Estimated by a model fitted to DFT

According to estimated HSE06, Mo at an In site paired with W on the In site in zinc-blende InP (remark: shallow levels aren't counted) has a +1/0 ionization level above the VBM of 1.05 eV. At the ML-predicted HSE06 level, the first-neighbour pair formed by interstitial Cl and the Se-on-N substitution in wurtzite GaN (remark: shallow levels aren't counted) shows a transition level for +1/0 relative to the VBM of 1.98 eV. According to ML-predicted HSE06, the nearest-neighbour configuration of K at a site normally held by Ga and a single Ni atom replacing Ga in β-Ga2O3 (C2/m) (remark: shallow levels aren't counted) has a transition level above valence band (0/-1) of 1.51 eV. At the ML-predicted HSE06 level, S substituting for O directly beside interstitial Cr in theta-Al2O3 (remark: shallow levels aren't counted) shows a transition level above valence band (+2/+1) of 2.74 eV. According to estimated HSE06, the first-neighbour pair formed by the Mg-on-Si substitution and the B-on-C substitution in 4H-SiC (remark: shallow levels aren't counted) has a transition level above valence band (-1/-2) of 1.76 eV. At the ML-HSE06 level, the Lu_Zr-Ni_i pair in monoclinic ZrO2 (P21/c) (remark: shallow levels aren't counted) shows a position of the 0/-1 level above the VBM of 3.42 eV. According to ML-HSE06, an As atom occupying a N site next to a Be_Al substitution in w-AlN (remark: shallow levels aren't counted) has a +3/+2 thermodynamic level (from VBM) of 0.64 eV. At the estimated HSE06 level, the nearest-neighbour pair of an interstitial F atom and C on the B sublattice in bulk hexagonal BN (remark: shallow levels aren't counted) shows a 0/-1 charge-state transition energy above the VBM of 5.13 eV. At the surrogate HSE06 level, Na substituting for Si and P occupying one Si site side by side in beta-Si3N4 (P63/m) (remark: shallow levels aren't counted) shows a ε(+1/0) − E_V of 0.57 eV. At the ML-estimated HSE06 level, a complex of substitutional S on the C site and the Pd-on-C substitution at nearest-neighbour separation in diamond (remark: shallow levels aren't counted) shows a transition level above valence band (0/-1) of 4.18 eV. At the surrogate HSE06 level, an O_i interstitial beside an O_Si substitution in diamond cubic Si (remark: shallow levels aren't counted) shows a transition level above valence band (+2/+1) of 0.16 eV. At the surrogate HSE06 level, a single N atom replacing O adjacent to an extra F atom between lattice sites in ferroelectric orthorhombic HfO2 (remark: shallow levels aren't counted) shows a transition level above valence band (+3/+2) of 1.51 eV. According to estimated HSE06, the nearest-neighbour pair of Si at a site normally held by Zr and Re occupying one Zr site in HfZrO4 (Pc) (an ordered alloy) (remark: shallow levels aren't counted) has an energy of the -4/-5 transition above the valence band top of 5.51 eV. According to ML-HSE06, the nearest-neighbour configuration of a single Cl atom replacing Te and the Co interstitial in zinc-blende CdTe (remark: shallow levels aren't counted) has a transition level above valence band (+2/0) of 1.39 eV. At the ML-HSE06 level, In on Ge's site next to Y on Ge's site in quartz-type GeO2 (remark: shallow levels aren't counted) shows a (+1/0) level measured from the valence band maximum of 1.31 eV. According to ML-estimated HSE06, C at an O site next to an extra, interstitial Na atom in fluorite CeO2 (remark: shallow levels aren't counted) has a thermodynamic 0/-1 level above the valence band of 2.59 eV. At the surrogate HSE06 level, antimony on the aluminum site beside chlorine in place of one oxygen atom in rhombohedral perovskite LaAlO3 (remark: shallow levels aren't counted) shows a thermodynamic +3/+1 level above the valence band of 3.57 eV. At the ML-HSE06 level, a nearest-neighbor pair of interstitial O and C at an O site in alpha-quartz SiO2 (P3221) (remark: shallow levels aren't counted) shows a -1/-2 level relative to the VBM of 6.69 eV. At the ML-estimated HSE06 level, Re substituting for Zn next to a V_S vacancy in zinc-blende ZnS (remark: shallow levels aren't counted) shows a 0/-1 charge-state transition energy above the VBM of 2.49 eV. At the surrogate HSE06 level, B on In's site next to Be on In's site in InGaZnO4 (P2/m) (an ordered alloy) (remark: shallow levels aren't counted) shows a E(+1/0) − E_VBM of 0.58 eV. According to estimated HSE06, a single Cl atom replacing O directly beside Ni on the Ti sublattice in rutile TiO2 (remark: shallow levels aren't counted) has a ε(+3/+1) referenced to the valence band edge of 0.52 eV.